Machine-learned estimates follow: all values approximate what the named method would give, and none is a calculation or measurement. Some random noise has been added.

In the case of a pair made of an interstitial Ag atom and an interstitial vanadium atom in Ge, the association energy (positive means attraction) for neutral defects from estimated hybrid DFT (HSE06) is 0.4 eV.
In estimated hybrid DFT (HSE06), the binding energy E_b for neutral pair from neutral constituents (positive = bound) associated with a pair made of a Si-for-Zn substitution and a Cd-for-Zn substitution in wurtzite zinc oxide is about 0.74 eV.
Modelling the interface between Ti (0001) and AlF3 (10-10) containing Cl at 13.3 atoms per nm² (remark: this method failed a lab check: a work of adhesion's change between two substrates) with estimated r2SCAN+rVV10, one finds that the relaxed separation work is about 0.4 J m⁻².
At the estimated hybrid DFT (HSE06) level, the binding energy (positive means attraction) for neutral pair from neutral constituents for a substitutional Ru impurity at the Si site paired with a Si-site vacancy in sinoite (Si₂N₂O) is 4.1 eV.
[estimated DFT (r2SCAN)] The segregation energy for an interstitial Li atom in the interfacial region of CaGe/Si (110) (remark: an idealized interface) is about -0.5 eV.
In this work, the binding energy of the complex for neutral defects (> 0 is attractive) for Si on Ca's site next to interstitial Ag in CaF2 (Fm-3m) at the estimated hybrid DFT (HSE06) level is about 0.2 eV.
For germanium containing one Mn atom in an interstitial position attached to a vacancy whose nearest neighbours include four Te (remark: all defects neutral), estimated hybrid DFT (HSE06) gives the interstitial trapping energy as 1.2 eV.
Going by estimated DFT (r2SCAN), the dopant segregation energy (best interface site relative to the semiconductor interior, negative if the interface is preferred) for a single B interstitial at an interface site in the ScGe/Si (100) stack (remark: an idealized interface) should be -3.7 eV.
With the estimated DFT (r2SCAN) functional, the interfacial segregation energy for Au at an interstitial site at the interface between Au3Zn and Si (111) (remark: an idealized interface) works out to -2.4 eV.
The relaxed work of adhesion for Cu (111) on Al-terminated Nb2AlC (0001) with P at an areal density of 8.0 nm^-2 between them (remark: not checked against measurements), according to estimated DFT (r2SCAN), is 1.5 J m⁻².
The relaxed work of separation (cost per unit area of detaching the film, with the impurity on the more favourable face) obtained with estimated DFT (r2SCAN) for the Sb (0001)/TaN-terminated Ta2N (-12-11) interface after the addition of F at 0.86 monolayer coverage (remark: not checked against measurements) is 0.35 J m⁻².
The table lists the estimated r2SCAN+rVV10 relaxed work of separation for the Ir (111)/OsO2 (110) interface with B at a coverage of 2/3 ML (remark: this method has passed no lab check, and failed one on pairs that react) as 3.5 J m⁻².
With exchange and correlation described by estimated hybrid DFT (HSE06), the total binding energy for a cluster of three S and one Mg substituted next to a vacancy in germanium (remark: all defects neutral) is 8.0 eV.
For the impurity-modified work of separation of In (101) on La2SiO5 (-101) with an amount of N equivalent to 0.36 ML where the two meet (remark: not checked against measurements), estimated DFT (r2SCAN) yields about 0.7 J m⁻².
Note that the estimated hybrid DFT (HSE06) cumulative binding energy for the Si2AlV cluster in Ge (remark: all defects neutral) is 1.42 eV.
Modelling the vacancy-centred ZnTeV cluster in diamond-cubic Ge (Fd-3m) with estimated hybrid DFT (HSE06), one finds that the vacancy-dopant cluster binding energy (amount by which the neutral cluster lies below all its isolated neutral parts) is about 3.5 eV.
We consider a Mn–O defect pair (Mn_Si–O_i) in 4H-SiC, for which the estimated hybrid DFT (HSE06) complex binding energy (positive = bound) for neutral pair from neutral constituents is 1.07 eV.
Estimated DFT (r2SCAN) puts the segregation energy (best interface site versus semiconductor bulk, negative values favour pile-up) for interstitial W at the buried interface of NbGe2-covered Ge (110) (remark: an idealized interface) at -3.7 eV.
